Machine-learning estimates, not calculations

Pmmn Ag3Sn(001) on Pmmm KAuO2(011); ML-r²SCAN+rVV10 (remark: this method failed a lab check: work of separation); work of separation 0.7 J m-2
Ti2AlC (0001)/Ba4Ta2O9 (0001) junction; ML-r²SCAN+rVV10 (remark: this method failed a lab check: work of separation); work of separation 0.48 J m-2
HfRu (110)/NbAu2 (10-10) junction; ML-r²SCAN+rVV10; work of separation 5 J m-2
ZrTe2 (0001)/Ca3SnO (100) junction; ML-r²SCAN+rVV10 (remark: this method failed a lab check: work of separation); work of separation 0.89 J m-2
Pnma Pt2Ge3(100) on P4/mmm NbRu(111); ML-r²SCAN+rVV10; work of separation 3.98 J m-2
CaNb2O6 (100)/Se (10-10) junction; ML-r²SCAN+rVV10; work of separation 0.63 J m-2
Ta3AlC2 (0001)/tetragonal ZrO2 (101) junction; ML-r²SCAN+rVV10 (remark: this method failed a lab check: work of separation); work of separation 2.15 J m-2
TaAs2 (20-1)/RbBr (100) junction; ML-r²SCAN+rVV10 (remark: this method failed a lab check: work of separation); work of separation 0.32 J m-2
V3Sn (100)/tetragonal YSi2 (001) junction; ML-r²SCAN+rVV10; work of separation 2.94 J m-2
Bi2O2Te (112)/SnSe2 (0001) junction; ML-r²SCAN+rVV10; work of separation 0.36 J m-2
Hf3AlN (010)/WB (001) junction; ML-r²SCAN+rVV10; work of separation 4.72 J m-2
RuAl (110)/CdSnAs2 (110) junction; ML-r²SCAN+rVV10 (remark: this method failed a lab check: work of separation); work of separation 2.47 J m-2
Ru (10-10)/Pd3Te2 (010) junction; ML-r²SCAN+rVV10; work of separation 3.25 J m-2
Fd-3m Si(111) on I41/amd BaCu2O2(100); ML-r²SCAN+rVV10; work of separation 1.45 J m-2
Ca(001) on Zr-ended SrZrO3(101) (orthorhombic perovskite structure); ML-r²SCAN+rVV10 (remark: this method failed a lab check: a work of adhesion's change between two substrates); work of separation 1.11 J m-2
WN (0001)/HfS2 (0001) junction; ML-r²SCAN+rVV10 (remark: this method failed a lab check: work of separation); work of separation 1.54 J m-2